Neural-network predictions for possibly hypothetical materials:

ML-DFT (r2SCAN) run on ScPd4Cu (C2/m) (remark: probably metallic, and in good metals electrons carry most of the heat) finished: minimum lattice thermal conductivity = 0.84 W m-1 K-1
ML-DFT (r2SCAN) run on Y2Sc6Zn (P-3m1) (remark: probably metallic, and in good metals electrons carry most of the heat) finished: minimum lattice thermal conductivity = 0.680 W m-1 K-1
ML-DFT (r2SCAN) run on InRhScZn (Pmmm) (remark: probably metallic, and in good metals electrons carry most of the heat) finished: minimum lattice thermal conductivity = 0.792 W m-1 K-1
ML-DFT (r2SCAN) run on Sc2Y3Zn (C2) (remark: probably metallic, and in good metals electrons carry most of the heat) finished: minimum lattice thermal conductivity = 0.618 W m-1 K-1
ML-DFT (r2SCAN) run on Ti4InGeC2 (P-6m2) (remark: probably metallic, and in good metals electrons carry most of the heat) finished: minimum lattice thermal conductivity = 1.50 W m-1 K-1
ML-r2SCAN+rVV10 run on C11H9Cl2NO2 (P-1) finished: minimum lattice thermal conductivity = 0.86 W m-1 K-1
ML-DFT (r2SCAN) run on AtTi (Cmcm) finished: minimum lattice thermal conductivity = 0.336 W m-1 K-1
ML-r2SCAN+rVV10 run on F6PPd (C2/m) finished: minimum lattice thermal conductivity = 0.775 W m-1 K-1
ML-DFT (r2SCAN) run on Ba3In8La2Y3 (Pbam) (remark: probably metallic, and in good metals electrons carry most of the heat) finished: minimum lattice thermal conductivity = 0.405 W m-1 K-1
ML-DFT (r2SCAN) run on Ba5IrPb3 (Immm) (remark: probably metallic, and in good metals electrons carry most of the heat) finished: minimum lattice thermal conductivity = 0.246 W m-1 K-1
ML-r2SCAN+rVV10 run on IrSbTe4 (P-3m1) (remark: probably metallic, and in good metals electrons carry most of the heat) finished: minimum lattice thermal conductivity = 0.383 W m-1 K-1
ML-r2SCAN+U run on Mn3Ti(VO4)4 (Pm) finished: minimum lattice thermal conductivity = 1.37 W m-1 K-1